Surrogate-model predictions for materials that may not exist (not calculations):

Calculations on RbSi3O7H in P212121 with ML-hybrid DFT (HSE06) yield a predicted band gap of 6.76 eV.

Calculations on Na2SiS3 in P21/c with ML-hybrid DFT (HSE06) yield a predicted band gap of 4.27 eV.

With ML-hybrid DFT (HSE06), we obtain for USr2Rb2O6 in C2/m a predicted band gap of 4.28 eV.

Calculations on Sr3Al3Ge2TaO14 in C2/m with ML-GW (G0W0@r²SCAN) yield a predicted band gap of 6.83 eV.

Calculations on HfGeVO6 in P42nm with ML-hybrid DFT (HSE06) yield a predicted band gap of 3.07 eV.

Calculations on Pd4Ca3 in P63/m with ML-hybrid DFT (HSE06) yield a predicted band gap of 0.00 eV.

With ML-hybrid DFT (HSE06), we obtain for Rb4P2Se9 in R3m a predicted band gap of 2.28 eV.

Calculations on CuF4P2O4 in P21/c with ML-hybrid DFT (HSE06) yield a predicted band gap of 4.60 eV.

With ML-hybrid DFT (HSE06), we obtain for MoMg2CdN4 in Pmn21 a predicted band gap of 3.66 eV.

With ML-hybrid DFT (HSE06), we obtain for CsLiFe(AsO4)F in Pnma a predicted band gap of 3.39 eV.

Calculations on NaPoNiF6 in P-31c with ML-hybrid DFT (HSE06) yield a predicted band gap of 2.89 eV.

With ML-hybrid DFT (HSE06), we obtain for CsSbO(OH)4 in P-1 a predicted band gap of 5.31 eV.

With ML-hybrid DFT (HSE06), we obtain for Ga2CdGeAs4 in I-4 a predicted band gap of 0.73 eV.

With ML-hybrid DFT (HSE06), we obtain for BiK4Y3Se8 in R-3m a predicted band gap of 2.90 eV.

With ML-G0W0 with spin-orbit coupling, we obtain for CeTe2I2 in C2/m a predicted band gap of 1.24 eV.

Calculations on C8H14O12Cd in P-1 with ML-hybrid DFT (HSE06) yield a predicted band gap of 4.04 eV.

With ML-hybrid DFT (HSE06), we obtain for YCoB2O6 in P-1 a predicted band gap of 3.43 eV.

With ML-G0W0 with spin-orbit coupling, we obtain for IrTiP in F-43m a predicted band gap of 1.28 eV.

Calculations on Cr5FrSe8 in C2/m with ML-GW (G0W0@r²SCAN) yield a predicted band gap of 1.02 eV.

Calculations on K2SnAs2O8 in P-3 with ML-hybrid DFT (HSE06) yield a predicted band gap of 4.99 eV.

With ML-hybrid DFT (HSE06), we obtain for Ca2Pd4SbBi3 in P-4m2 a predicted band gap of 0.00 eV.

With ML-hybrid DFT (HSE06), we obtain for NbInBi4S8 in Fmm2 a predicted band gap of 0.03 eV.

Calculations on V2BaF12 in R-3m with ML-hybrid DFT (HSE06) yield a predicted band gap of 5.06 eV.

With ML-hybrid DFT (HSE06), we obtain for C3H5N13S2 in C2/c a predicted band gap of 4.06 eV.

Calculations on RhCo3In3ZnHf in F-43m with ML-hybrid DFT (HSE06) yield a predicted band gap of 0.00 eV.

Calculations on SrNiCu2F8 in P21 with ML-hybrid DFT (HSE06) yield a predicted band gap of 4.59 eV.

Calculations on SmBiSb3As3Se12 in P-1 with ML-hybrid DFT (HSE06) (remark: 4f levels left out) yield a predicted band gap of 1.45 eV.

With ML-hybrid DFT (HSE06), we obtain for Zn2TiCs6Te8S in R3 a predicted band gap of 1.75 eV.

Calculations on GdAsS in Imm2 with ML-hybrid DFT (HSE06) yield a predicted band gap of 0.00 eV.

Calculations on C11H7N in P21 with ML-hybrid DFT (HSE06) yield a predicted band gap of 3.26 eV.

With ML-HSE06+D3, we obtain for Bi2TeF4 in R-3m a predicted band gap of 1.87 eV.

Calculations on Nd2Mo3O12 in C2/c with ML-DD-r²SCANH with spin-orbit coupling (remark: 4f levels left out) yield a predicted band gap of 5.95 eV.